Estimates, from a fitted model

For each compound: ML-estimated elastic constant C33 [GPa]; ML-estimated modulus of elasticity [GPa]; ML-estimated thermal conductivity [W/(cm K)]; ML-estimated volume per atom [Å³]
Cs₃N, 24.1 10.2 0.0077 43.8
V₂SmPrO₈, 259 116 0.052 14.31
CaYSi4N7, 335 278 0.056 11.29
In₀.₇Sc₀.₃N, 232 166 0.13 14.19
Tl3LiAl2O8, 214 139 0.034 11.73
Al₂Mo, 307 233 0.09 14.99
ordered K₁.₅Li₀.₅CrO₄, 56 35.2 0.018 15.73
Ga₃Rb₃P₄, 60 46.2 0.026 27.0
Cd₃BaS₄, 87 54 0.014 25.4
ScBr₃, 33.0 25.9 0.017 30.5
KLiSe0.3S0.7O4, 65 41.6 0.013 14.37
HoB2Rh2C, 321 168 0.21 12.09
LaNiAs₀.₉P₀.₁, 135 112 0.041 20.4
HoB₂CN₂, 300 238 0.14 10.34
Lu0.8Er0.2, 81 70 0.12 29.6
KNiBr3, 41.7 23.0 0.010 27.5